# Estimates from a network trained on simulations for possibly hypothetical materials (not first-principles results)

crystal  symmetry  case  method  E_vac − E_VBM [eV]
strontium fluoroiodide(10-10)  P-31m, trigonal  -  ML-r2SCAN+rVV10  6.41
BP₃N₆(10-1)  P1, triclinic  -  ML-r2SCAN+rVV10  6.69
strontium mercury sulfide (Sr₂HgS₃)  Pnma, orthorhombic  (210) face  ML-r²SCAN  4.80
Sn4Ga2As3I5  I41/a  (110) surface  ML-r²SCAN  5.37
Tl₂HfSi₃O₉(10-10)  P6₃/m, hexagonal  -  ML-r²SCAN  6.39
Fr3ZnBr5  P4/mbm  (100) surface  ML-r2SCAN+rVV10  5.70
AgGe2I5  C2/m  (100) surface  ML-r2SCAN+rVV10  5.81
TiSn3O8  P-421m  (100) surface  ML-r²SCAN  7.94